ML estimates for materials that may not exist:

Formula; Functional; Remark; Predicted band gap energy by the Tauc method [eV]
a-Si₀.₈₆Zr₀.₁₄O₁.₆₀₇N₀.₂₆₂; ML-r2SCAN with HSE06's shift; "a learned potential made the glass; this method failed a lab check"; 4.9
a-Si₀.₆₇Ca₀.₃₃O₀.₉₇₉N₀.₄₆₁; ML-r2SCAN with HSE06's shift; "a learned potential made the glass; this method failed a lab check"; 5.4